Surrogate-model predictions

Re migration by the interstitial mechanism in SiC (P63mc) (4H, charge +1) was studied in ML-HSE06, where its long-range migration barrier equals 2.99 eV.

Within ML-estimated HSE06, the C_Te-Na_Cd complex in zinc-blende CdTe (remark: shallow levels aren't counted) is found to have a (-1/-3) level measured from the valence band maximum of 0.96 eV.

Within estimated HSE06, a nearest-neighbor pair of a Te_N substitution and a Ca_Ga substitution in wurtzite GaN is found to have a pair binding energy at total charge +2 of 1.34 eV.

A complex of the Sn-on-Ge substitution and a single K atom replacing Ge at nearest-neighbour separation in diamond-cubic Ge (Fd-3m) was studied in ML-estimated HSE06 (remark: shallow levels aren't counted), where its location of ε(+1/0) above the valence band edge equals 0.21 eV.

Within ML-estimated r2SCAN, Al in interstitial configuration in the 0 charge state in Si2N2O (Cmc21) (orthorhombic) is found to have an activation energy for migration of 0.93 eV.

Within estimated HSE06, As on O's site next to interstitial K in sapphire (Al2O3) is found to have a pair binding energy at total charge +3 of -0.3 eV.

Within surrogate HSE06, a single Bi atom replacing Ge adjacent to one P atom in place of a host Ge atom in zinc-blende SiGe (an ordered alloy) is found to have a pair binding energy for a Fermi level at the conduction band's bottom of 0.19 eV.

The C_As-F_As complex in zinc-blende GaAs was studied in ML-predicted HSE06, where its binding energy (positive if they attract) (C_As(-1) + F_As(0) → C_As–F_As(-1)) equals 0.22 eV.

In_i with charge +3 in polar orthorhombic HfO2 was studied in estimated r2SCAN, where its rate-limiting migration barrier equals 2.15 eV.

Within ML-HSE06, B substituting for Zr next to N on the O site in monoclinic ZrO2 (remark: shallow levels aren't counted) is found to have a depth of the +6/+4 level below the CBM of 4.5 eV.

Within surrogate HSE06, Se on O's site next to Y on Hf's site in HfZrO4 (Pc) (an ordered alloy) (remark: shallow levels aren't counted) is found to have a +5/+3 thermodynamic level below the CBM of 4.66 eV.

An extra H atom between lattice sites directly beside B occupying one W site in 2H-WSe2 was studied in ML-HSE06, where its neutral binding energy equals 1.96 eV.

Se(i) [+4] in Y2O3 (bixbyite) was studied in ML-r2SCAN, where its hopping barrier for long-range diffusion equals 2.18 eV.

Al on Ge's site next to Ti on Ge's site in α-quartz GeO2 was studied in ML-predicted HSE06, where its fixed-charge binding energy (q = 0) equals 0.21 eV.

A Cu_B substitution paired with a nickel interstitial in BN (F-43m) was studied in ML-estimated HSE06 (remark: shallow levels aren't counted), where its (+1/0) level measured from the valence band maximum equals 1.05 eV.

Nb on Al's site next to interstitial N in 2H-AlN was studied in estimated HSE06 (remark: shallow levels aren't counted), where its transition level below conduction band (+3/+2) equals 5.46 eV.